Learned estimates of DFT results for known or invented materials

With ML-r2SCAN+rVV10 with HSE06 band edges, we obtain for the Al2SiO5 (001)/Os (0001) interface an electron Schottky barrier of 3.91 eV.